These calculated values have been blurred a little, so none is exact

approximate r2SCAN predicts that Fe migration by the interstitial mechanism in Si2N2O (Cmc21) (orthorhombic, charge 0, unpaired electrons: 2) has a [0 0 1] migration barrier of 0.46 eV.
approximate HSE06 gives a substitutional As impurity at the Si site paired with a Si monovacancy in 4H-SiC (remark: As_Si–v_Si can rearrange into a lower defect) a transition level ε(3−/2−) measured from the VBM of 2.25 eV.
approximate HSE06 gives a substitutional Al impurity at the Si site paired with a substitutional Al impurity at the Si site in beta-Si3N4 a complex binding energy (EF = Ev + Eg/2, energy cost of separating the pair) of -0.3 eV.
approximate HSE06 gives a substitutional Mg impurity at the Zr site paired with a substitutional Sc impurity at the Zr site in monoclinic ZrO2 a transition level ε(3−/−) measured from the VBM of 1.27 eV.
approximate HSE06 predicts that a substitutional Sc impurity at the Hf site paired with a substitutional Ta impurity at the Hf site in monoclinic HfO2 has a complex binding energy (neutral defects, energy cost of separating the pair) of 4.46 eV.
approximate HSE06 predicts that a substitutional C impurity at the N site paired with a substitutional Mg impurity at the Al site in AlN has a complex binding energy (neutral defects, energy cost of separating the pair) of 0.88 eV.
approximate r2SCAN gives diffusion of the N_O-V_O complex in zircon-type HfSiO4 (singly negative) (remark: At the highest saddle the closed shell isn't the lowest electronic state) a [0 1 0] migration barrier of 3.78 eV.
approximate HSE06 predicts that B on Si's site next to C on Si's site in zinc-blende SiGe (F-43m) (an ordered alloy) (remark: B_Si–C_Si(-1) can rearrange into a lower defect; B_Si(-1) can rearrange into a lower defect; C_Si(0) can rearrange into a lower defect) has a complex binding energy (n-type limit, EF = Ec, energy cost of separating the pair) of -0.02 eV.
approximate HSE06 gives a substitutional F impurity at the O site paired with a substitutional N impurity at the O site in sapphire (Al2O3) a complex binding energy ((F_O-N_O)^•• from F_O^• + N_O^•, energy cost of separating the pair) of -0.22 eV.
approximate HSE06 predicts that substitutional Bi paired with substitutional Ge in Si has a complex binding energy (neutral defects, energy cost of separating the pair) of -0.08 eV.
approximate HSE06 predicts that diffusion of interstitial Ru in AlAs (net charge 0, unpaired electrons: 2) has a migration barrier in all three dimensions of 1.46 eV.
approximate HSE06 predicts that a substitutional S impurity at the O site paired with a substitutional Zr impurity at the Ga site in β-Ga2O3 has a complex binding energy ((S_O-Zr_Ga)^• from S_O^× + Zr_Ga^•, energy cost of separating the pair) of -0.36 eV.
approximate HSE06 gives a substitutional Mg impurity at the Zn site paired with a substitutional Sn impurity at the Zn site in ZnO a complex binding energy ((Mg_Zn-Sn_Zn)^•• from Mg_Zn^× + Sn_Zn^••, energy cost of separating the pair) of -0.07 eV.
approximate r2SCAN predicts that diffusion of interstitial Ti in rutile GeO2 (doubly positive) (remark: At the highest saddle the closed shell isn't the lowest electronic state) has a [0 0 1] migration barrier of 1.46 eV.
approximate HSE06 predicts that a substitutional Sc impurity at the Mg site paired with a Mg monovacancy in MgO has a transition level ε(+/2+) measured from the VBM of -0.13 eV.
approximate HSE06 gives a substitutional Mg impurity at the Ga site paired with a substitutional O impurity at the P site in GaP a complex binding energy ((Mg_Ga-O_P)′′ from Mg_Ga′ + O_P′, energy cost of separating the pair) of 0.46 eV.
approximate r2SCAN predicts that diffusion of interstitial Zr in rhombohedral LaAlO3 (doubly positive, unpaired electrons: 2) (remark: In HSE06 the form with 0 unpaired electrons is 0.20 eV lower, and its own barrier is 2.22 eV) has a migration barrier in all three dimensions of 1.49 eV.
approximate HSE06 predicts that a substitutional N impurity at the S site paired with a substitutional Ta impurity at the Mo site in 2H-MoS2 (P63/mmc, No. 194) has a complex binding energy (EF = Ev + Eg/2, energy cost of separating the pair) of -0.14 eV.
approximate HSE06 predicts that N on O's site next to Sr on Hf's site in HfZrO4 (Pc) (an ordered alloy) has a complex binding energy ((N_O-Sr_Hf)^× from N_O^•• + Sr_Hf′′, energy cost of separating the pair) of 1.07 eV.
approximate HSE06 gives Al on Ga's site next to Cd on Ga's site in wurtzite GaN (P63mc) a complex binding energy (EF = Ev + Eg/2, energy cost of separating the pair) of 0.17 eV.
approximate HSE06 gives C on N's site next to a vacancy of N in h-BN (P63/mmc) (remark: C_N–v_N(+2) has rearranged away from the named sites) a transition level ε(+/2+) measured from the VBM of 0.42 eV.
approximate r2SCAN gives diffusion of interstitial Ru in anatase TiO2 (doubly positive) a migration barrier in all three dimensions of 1.42 eV.